Machine-learning estimates, not calculations

Within surrogate HSE06, a N–Ag defect pair (N_O–Ag_La) in rhombohedral lanthanum aluminum oxide is found to have an Eb (Ag_La⁰ + N_O⁴⁺ -> (Ag_La–N_O)⁴⁺, > 0 is attractive) of 1.58 eV.
A Cu–Al defect pair (Cu_i–Al_Hf) in monoclinic hafnium dioxide was studied in ML-predicted HSE06 (remark: shallow levels aren't counted), where its (0/2-) CTL above the VBM equals 5.15 eV.
La on Ga's site next to P on N's site in wurtzite GaN in P63mc was studied in ML-HSE06, where its Eb (neutral defects, > 0 is attractive) equals -0.38 eV.
Within estimated HSE06, I on O's site next to Y on Hf's site in HfZrO4 in Pc (an ordered alloy) (remark: shallow levels aren't counted) is found to have a (4+/2+) CTL above the VBM of 0.75 eV.
Within surrogate r²SCAN, Nb_i migration in θ-aluminium oxide (doubly positive) is found to have a migration barrier of 1.09 eV.
Within ML-HSE06, a W–Ti defect pair (W_Zr–Ti_Zr) in monoclinic zirconium oxide in P2_1/c (remark: shallow levels aren't counted) is found to have a (2+/1+) CTL above the VBM of 3.04 eV.
La_i migration in fluorite-type calcium difluoride (triply positive) was studied in estimated r²SCAN, where its migration barrier equals 2.92 eV.
A vacancy–In defect pair (V_Zn–In_O) in indium gallium zinc oxide in P2/m (ordered alloy structure) was studied in surrogate HSE06 (remark: shallow levels aren't counted), where its (1+/1-) CTL below the CBM equals 0.25 eV.
As_i migration in tetragonal strontium titanium oxide (net charge +5) was studied in surrogate HSE06, where its migration barrier equals 1.88 eV.
Within ML-estimated r²SCAN, Br_i migration in rutile germanium oxide (singly positive) is found to have a migration barrier of 0.62 eV.
Ca_i migration in zinc-blende boron nitride (doubly positive) was studied in ML-estimated r²SCAN, where its migration barrier equals 1.96 eV.
A Li–vacancy defect pair (Li_i–V_As) in B3 aluminium arsenide was studied in ML-estimated HSE06, where its Eb (V_As¹⁻ + Li_i¹⁺ + 2 e⁻ -> (V_As–Li_i)²⁻, > 0 is attractive) equals 1.2 eV.